The following values are all machine-learning estimates of the named functional's results, rather than calculations or measurements. Some random noise has been added.

With exchange and correlation described by estimated HSE06, the binding energy (energy released when two neutral defects form a neutral pair) for the 1NN complex of an extra S atom between lattice sites with Na occupying one Si site in SiGe is 2.7 eV.
For Ge (Fd-3m) with Ga at a site normally held by Ge sitting right next to the Ni-on-Ge substitution, estimated HSE06 gives the pair binding energy (energy of the isolated neutral defects minus that of the neutral pair) as 0.09 eV.
The value we adopt for the estimated HSE06 interstitial detachment energy (cost of moving the added interstitial far from the cluster, all species neutral) of the defect in Si made by adding an extra Mn atom between lattice sites to the Bi4V cluster is about 0.9 eV.
The short answer is that the estimated HSE06 neutral complex binding energy for the Co_i defect and Co at an interstitial site on neighbouring sites in SiGe (F-43m) is 1.1 eV.
For one Li atom in an interstitial position attached to the vacancy-dopant cluster C4V in Si (Fd-3m), we find the estimated HSE06 capture energy (drop in energy on adding one neutral interstitial to the neutral cluster) to be 2.87 eV.
When one Sb atom in place of a host Si atom sitting between the Gd5Si3 film and the Si(111) surface (remark: an idealized interface) is treated with estimated r2SCAN, the energy of segregation (dopant at the optimal interface site minus dopant in the semiconductor) is -1.96 eV.
Estimated HSE06 | the nearest-neighbour configuration of Mn at a site normally held by Si and the vanadium interstitial in SiGe, ordered as zinc blende (the real alloy is random) (remark: all defects neutral) | pairwise binding energy | about 2.8 eV
If you need the interface segregation energy (lowest-energy interface site minus semiconductor bulk site) for one C atom in an interstitial position at the interface between Ti3Cu4 and Si(110) (remark: an idealized interface), estimated r2SCAN gives about -2.9 eV.
